According to ML-r²SCAN+rVV10, RbAg2BiCl6 [R3] has a distance to the next conduction band of 0.38 eV.
According to ML-r²SCAN+rVV10, Li₂HgGeSe₂S₂ [Fmm2, no. 42] has a distance to the next conduction band of 1.66 eV.
According to ML-r2SCAN, SbAsO₄ [Pna2₁, no. 33] has a distance to the next conduction band of 0.04 eV.
At the ML-r²SCAN+rVV10 level, Pb₂F₃ [C2/c, no. 15] shows a distance to the next conduction band of 0.44 eV.
According to ML-r²SCAN+rVV10, CsRb5Cl6 [C2/m] has a distance to the next conduction band of 1.46 eV.
According to ML-r²SCAN+rVV10, Sr₅BaTe₆ [C2/m, no. 12] has a distance to the next conduction band of 0.50 eV.
According to ML-r2SCAN, LiMg₆ScO₈ [Fm-3m, no. 225] has a distance to the next conduction band of 0.15 eV.
According to ML-r²SCAN+rVV10, Si₁₀H₁₀O₃ [P-1, no. 2] has a distance to the next conduction band of 0.10 eV.
At the ML-r²SCAN+rVV10 level, C₁₃H₁₇BrNb₂O [P1, no. 1] shows a distance to the next conduction band of 0.07 eV.
At the ML-r²SCAN+rVV10 level, Na₂Au₂ZnS₄ [C2, no. 5] shows a distance to the next conduction band of 0.90 eV.
According to ML-r²SCAN+rVV10, CsInLa₂Br₈ [R3, no. 146] has a distance to the next conduction band of 0.04 eV.
According to ML-r²SCAN+rVV10, KSbCl4 [C2/c] has a distance to the next conduction band of 0.02 eV.
According to ML-r2SCAN, SrMg₂Sc₂Al₂SiO₁₁ [P-1, no. 2] has a distance to the next conduction band of 0.09 eV.
According to ML-r²SCAN+rVV10, C₃H₁₄FGe₂InP₂O₇ [P-1, no. 2] has a distance to the next conduction band of 0.23 eV.
At the ML-r2SCAN level, AgSr(N₃)₃ [C2/c, no. 15] shows a distance to the next conduction band of 0.20 eV.
At the ML-r2SCAN level, C₄H₁₂ORe [C2/c, no. 15] shows a distance to the next conduction band of 0.00 eV.
At the ML-r2SCAN level, Ca₆Hf₂TiCd₃Br₆O₁₂ [P-1, no. 2] shows a distance to the next conduction band of 0.12 eV.
According to ML-r2SCAN, Ca₂SiRhAuO₆ [P-31m, no. 162] has a distance to the next conduction band of 0.27 eV.
According to ML-r²SCAN+rVV10, Rb₂KSbBr₆ [P2₁/c, no. 14] has a distance to the next conduction band of 0.00 eV.
According to ML-r²SCAN+rVV10, Nb3SeI3Br4 [P3m1] has a distance to the next conduction band of 0.76 eV.
According to ML-r²SCAN+rVV10, C12H16Br2N2Ca2O7S2 [C2] has a distance to the next conduction band of 0.05 eV.
According to ML-r2SCAN, Ti₂CoRhAs₂ [Pm, no. 6] has a distance to the next conduction band of 0.00 eV.
According to ML-r2SCAN, Cs2RbScNi2F10 [P1] has a distance to the next conduction band of 0.10 eV.
At the ML-r2SCAN level, KPt₂PS₄ [Pmn2₁, no. 31] shows a distance to the next conduction band of 0.12 eV.
At the ML-r2SCAN level, ZnIn₂Se₂Te₂ [C2, no. 5] shows a distance to the next conduction band of 1.11 eV.
At the ML-r2SCAN level, NaPb2ReO6 [Pa-3] shows a distance to the next conduction band of 0.01 eV.
According to ML-r²SCAN+rVV10, Nb₂GeHIBr₁₀ [P-1, no. 2] has a distance to the next conduction band of 0.09 eV.
At the ML-r²SCAN+rVV10 level, Si₁₃H₁₃N₃O₂ [P2₁, no. 4] shows a distance to the next conduction band of 0.01 eV.
At the ML-r²SCAN+rVV10 level, ZnCd₂As₂P₂ [C2/m, no. 12] shows a distance to the next conduction band of 0.74 eV.
At the ML-r²SCAN+rVV10 level, Sr3Ga2As4 [C2/c] shows a distance to the next conduction band of 0.08 eV.
At the ML-r²SCAN+rVV10 level, B₈H₁₈Cl₄Ge₂ [P-1, no. 2] shows a distance to the next conduction band of 0.21 eV.
At the ML-r2SCAN level, LiNa₂POS₃ [Cm, no. 8] shows a distance to the next conduction band of 1.22 eV.